Predictions of a model fitted to DFT for real and hypothetical materials (not calculations)

Formula & Method & Remark & Work of separation [J/m²] \\
\hline
Sn(100) on La-terminated La$_{2}$SiO$_{5}$(010) & ML-r²SCAN+rVV10 & this method failed a lab check & 0.6 \\
Mo(110) on LaPO4(001) (monazite structure) & ML-r²SCAN+rVV10 & this method failed a lab check & 1.1 \\
Ru(0001) on Sn-terminated Ti$_{2}$SnC(0001) & ML-r²SCAN+rVV10 & this method failed a lab check & 3.6 \\
Ir(001) on ReB2(11−20) (rhenium diboride structure) & ML-r²SCAN+rVV10 & this method failed a lab check & 5.9 \\
Ga(010) on TiO2-terminated SrTiO$_{3}$(001) & ML-r²SCAN+rVV10 & this method failed a lab check & 0.9 \\
Be(0001) on TaN(10−11) (ε-TaN structure) & ML-r²SCAN+rVV10 & this method failed a lab check & 2.9 \\
Sr(001) on NiGe(011) & ML-r²SCAN+rVV10 & this method failed a lab check & 2.0 \\
Pd(111) on CoO-terminated PtCoO$_{2}$(01−11) & ML-r²SCAN+rVV10 & this method failed a lab check & 2.4 \\
Mo(110) on Pt-ended PtCoO2(0001) (delafossite structure) & ML-r²SCAN+rVV10 & this method failed a lab check & 6.3 \\
In(101) on MgF2(110) (rutile structure) & ML-r²SCAN+rVV10 & this method failed a lab check & 0.4 \\
TiN(001) on VC(110) (rock salt structure) & ML-r²SCAN+rVV10 & this method failed a lab check & 3.0 \\
Pb(111) on ThO$_{2}$(111) & ML-r²SCAN+rVV10 & this method failed a lab check & 0.5 \\
CuPd(110) on TiB(101) & ML-r²SCAN+rVV10 & this method failed a lab check & 3.9 \\
Pd(111) on Ta-ended Ta2B(001) (CuAl2 structure) & ML-r²SCAN+rVV10 & this method failed a lab check & 5.5 \\
Cr(110) on PtCoO$_{2}$(11−20) & ML-r²SCAN+rVV10 & this method failed a lab check & 3.8 \\
Ni(001) on Al-terminated Ta$_{2}$AlC(0001) & ML-r²SCAN+rVV10 & this method failed a lab check & 4.8 \\
Bi(0001) on WSi-terminated W$_{5}$Si$_{3}$(110) & ML-r²SCAN+rVV10 & this method failed a lab check & 1.7 \\
Al$_{3}$Sc(111) on Mo-terminated MoC(0001) & ML-r²SCAN+rVV10 & this method failed a lab check & 3.8 \\
Ga(010) on NaTaO$_{3}$(120) & ML-r²SCAN+rVV10 & this method failed a lab check & 0.7 \\
Pb(111) on GeO2(0001) (quartz structure) & ML-r²SCAN+rVV10 & this method failed a lab check & 0.3 \\
Pb(111) on TaN-terminated Ta$_{2}$N(10−11) & ML-r²SCAN+rVV10 & this method failed a lab check & 1.4 \\
Pd(001) on Na2O(111) (antifluorite structure) & ML-r²SCAN+rVV10 & this method failed a lab check & 0.8 \\
Al(001) on Hf-terminated SrHfO$_{3}$(010) & ML-r²SCAN+rVV10 & this method failed a lab check & 1.2 \\
Ag(111) on Hf-terminated HfB$_{2}$(0001) & ML-r²SCAN+rVV10 & this method failed a lab check & 3.3 \\